Machine-learning estimates, not calculations

crystal, case, theory, kinetic barrier to long-range diffusion [eV]
SiC, "interstitial As atoms in the +1 charge state, 4H", ML-r2SCAN, 2.46